These calculated values have been blurred a little, so none is exact

Compound & Space group & System & Theory & Remark & Result \\
\hline
theta-Al$_2$O$_3$ & - & Si–Hf defect pair (Si$_\text{Al}$–Hf$_\text{Al}$) & approximate DFT-HSE06 & - & pairing energy (positive if bound) for Hf$_\text{Al}$[−1] + Si$_\text{Al}$[−1] -> (Hf$_\text{Al}$-Si$_\text{Al}$)[−2] 1.31 eV \\
cubic In$_2$O$_3$ & - & Zn–W defect pair (Zn$_\text{In}$–W$_\text{In}$) & approximate DFT-HSE06 & - & pairing energy (positive if bound) for neutral defects 3.21 eV \\
wurtzite AlN & - & vacancy–Ge defect pair (V$_\text{Al}$–Ge$_\text{Al}$) & approximate DFT-HSE06 & v_Al can rearrange into a lower defect & pairing energy (positive if bound) for Ge$_\text{Al}$[+1] + V$_\text{Al}$[−1] -> (Ge$_\text{Al}$-V$_\text{Al}$)[0] 1.21 eV \\
HfZrO4 & Pc & C on O's site next to Ta on Hf's site, an ordered alloy & approximate DFT-HSE06 & the host may rearrange around C_O–Ta_Hf(+7); C_O–Ta_Hf(+7) may not be converged; the host may rearrange around C_O(+6); C_O(+6) may not be converged & pairing energy (positive if bound) for C$_\text{O}$[+6] + Ta$_\text{Hf}$[+1] -> (C$_\text{O}$-Ta$_\text{Hf}$)[+7] -0.7 eV \\
InGaZnO$_4$ & P2/m, No. 10 & W–Mg defect pair (W$_\text{In}$–Mg$_\text{Zn}$), alloy with ordered site occupancy & approximate DFT-HSE06 & - & pairing energy (positive if bound) for neutral defects 0.04 eV \\
beta-Si3N4 & P63/m & C on Si's site next to Ti on Si's site & approximate DFT-HSE06 & some electrons of C_Si–Ti_Si(-4) may be the host's own; C_Si–Ti_Si(-4) may not be converged & pairing energy (positive if bound) for C$_\text{Si}$[−2] + Ti$_\text{Si}$[−2] -> (C$_\text{Si}$-Ti$_\text{Si}$)[−4] -0.04 eV \\
4H-SiC & - & O–C defect pair (O$_\text{C}$–C$_\text{Si}$) & approximate DFT-HSE06 & - & pairing energy (positive if bound) for C$_\text{Si}$[0] + O$_\text{C}$[+2] -> (C$_\text{Si}$-O$_\text{C}$)[+2] 1.69 eV \\
tetragonal rutile SnO$_2$ & - & Ga–F defect pair (Ga$_\text{Sn}$–F$_\text{O}$) & approximate DFT-HSE06 & - & pairing energy (positive if bound) for neutral defects 3.4 eV \\
zircon-type HfSiO$_4$ & - & N–Al defect pair (N$_\text{O}$–Al$_\text{Si}$) & approximate DFT-HSE06 & Al_Si–N_O(+6) has rearranged away from the named sites; Al_Si–N_O(+6) may not be converged; N_O(+5) may not be converged; the host may rearrange around N_O(+5) & pairing energy (positive if bound) for Al$_\text{Si}$[+1] + N$_\text{O}$[+5] -> (Al$_\text{Si}$-N$_\text{O}$)[+6] 4.23 eV \\
Si$_2$N$_2$O & Cmc2$_1$, No. 36 & N–Al defect pair (N$_\text{O}$–Al$_\text{Si}$) & approximate DFT-HSE06 & - & pairing energy (positive if bound) for Al$_\text{Si}$[−1] + N$_\text{O}$[0] -> (Al$_\text{Si}$-N$_\text{O}$)[−1] -0.19 eV \\
monoclinic ZrO$_2$ & - & vacancy–F defect pair (V$_\text{O}$–F$_\text{O}$) & approximate DFT-HSE06 & - & pairing energy (positive if bound) for F$_\text{O}$[+1] + V$_\text{O}$[+1] -> (F$_\text{O}$-V$_\text{O}$)[+2] -0.28 eV \\
argutite (GeO$_2$) & - & vacancy–Sb defect pair (V$_\text{O}$–Sb$_\text{Ge}$) & approximate DFT-HSE06 & - & pairing energy (positive if bound) for Sb$_\text{Ge}$[+1] + V$_\text{O}$[0] -> (Sb$_\text{Ge}$-V$_\text{O}$)[+1] 1.21 eV \\
diamond-cubic Ge & Fd-3m & As on Ge's site next to N on Ge's site & approximate DFT-HSE06 & - & pairing energy (positive if bound) for neutral defects 1.76 eV \\
zircon-type ZrSiO$_4$ & - & Al–Al defect pair (Al$_\text{Si}$–Al$_\text{Si}$) & approximate DFT-HSE06 & Al_Si–Al_Si(+2) can rearrange into a lower defect; the host may rearrange around Al_Si–Al_Si(+2) & pairing energy (positive if bound) for Al$_\text{Si}$[+1] + Al$_\text{Si}$[+1] -> (Al$_\text{Si}$-Al$_\text{Si}$)[+2] 1.08 eV \\
ferroelectric orthorhombic HfO$_2$ & - & vacancy–F defect pair (V$_\text{O}$–F$_\text{O}$) & approximate DFT-HSE06 & - & pairing energy (positive if bound) for F$_\text{O}$[+1] + V$_\text{O}$[+2] -> (F$_\text{O}$-V$_\text{O}$)[+3] -0.57 eV \\
CuAu-I ordered InGaAs$_2$ & P-4m2, No. 115 & Sn–S defect pair (Sn$_\text{In}$–S$_\text{As}$), alloy with ordered site occupancy & approximate DFT-HSE06 & - & pairing energy (positive if bound) for neutral defects -1.22 eV \\